Estimates, from a fitted model

# ML-estimated elastic modulus [GPa]; ML-estimated thermal conductivity [W/mK]; ML-estimated volume modulus [GPa]
Cr₅Ta₂, 270 29 230
Cs₀.₂₅K₂.₇₅NaSn₃Se₈, 24 0.61 16
Ti3Si0.29Ge0.71C2, 320 33 180
HfNbScZrPtC₅, 320 12 240
Nb₀.₄Ti₀.₆N, 440 47 290
Mg₃C₂, 160 11 100
Dy₅Al₁₂Si₅Ge₆Ir₄, 160 14 110
Hf₀.₆₄Si₀.₃₆N [Fm3̄m, #225], 350 18 250